Surrogate-model predictions

| compound | space group | system | functional | remark | (0/1−) charge transition level above the VBM [eV] |
|---|---|---|---|---|---|
| 4H-SiC | P63mc, no. 186 | Se_Si–N_i complex | ML-predicted DFT-HSE06 | shallow levels aren't counted | 2.53 |